ML-RPBE predicts that the ordered Hf0.25Ti0.75C(001) surface (C2/m, no. 12) has a ΔE_CO* (RPBE) of -1.35 eV.
ML-r²SCAN+rVV10 gives the CrLi2Se4 homobilayer (remark: this method failed a lab check) an interlayer separation energy of 0.308 J m-2.
ML-r2SCAN gives the (001) surface of BaAl8Mo3O12 (P4/mmm) a surface energy per unit area of 1.18 J m-2.
ML-r²SCAN+U+rVV10 gives PuKRbCl6 (Aea2, no. 41) an electron effective mass of 27.1 m0.
ML-r²SCAN+rVV10 gives Zn2Sr3Ge10Se4S6 (P-3m1, no. 164) a shear modulus G of 29.7 GPa.
ML-r²SCAN with HSE06 band edges gives an Al_Zr center in Zr3GeO8 (I-42m, no. 121) (remark: further charges may be stable) a charge-state transition level (0/1-) referenced to the VBM of 0.94 eV.
ML-r2SCAN gives Al3Ni4Mg (R-3m, no. 166) an estimated band-gap energy of 0.00 eV.
ML-r2SCAN predicts that MnC6Al5 (P4/mmm, no. 123) has a shear modulus G of 110 GPa.
ML-HSE06 gives NaPtPS4 (I4/mcm) an optical dielectric constant of 4.63.
ML-r²SCAN+rVV10 gives K2P3 (Fddd) (remark: without LO-TO splitting) a highest phonon wavenumber at q = 0 (without LO–TO splitting) of 509 cm^-1.
ML-r2SCAN predicts that CsLi(ClO4)2 (C2/m) has a hole effective mass of 7.9 m0.
ML-HSE06 gives CoFeIn2Y3Si3 (I-4m2, no. 119) an estimated band-gap energy of 0.00 eV.
ML-r²SCAN+rVV10 predicts that I4/mcm Pt3Ge(101) on Fm-3m NaI(100) (remark: this method failed a lab check) has a work of interfacial separation of 0.57 J m-2.
ML-r²SCAN+U predicts that Mo2CoSb2O10 (C2/c, no. 15) has an electron effective mass of 3.3 m0.
ML-HSE06 + spin-orbit coupling predicts that Hg0.375Cd0.625S0.5625Te0.4375/MgS0.375Se0.625 on InP(001) (remark: this method failed a lab check) has a conduction band discontinuity ΔE_c (positive if higher in MgS0.375Se0.625) of 1.50 eV.
ML-r²SCAN+U gives Co3OF5 (Pmn21, no. 31) a heat of formation of -2.06 eV atom⁻¹.